# Approximate values from a learned model for possibly hypothetical materials (not calculations)

With ML-r2SCAN+rVV10 with HSE06 band edges, we obtain for the V2AlC (0001)/GdScO3 (100) contact (remark: this method failed a lab check; 4f levels left out) an electron barrier of 1.79 eV.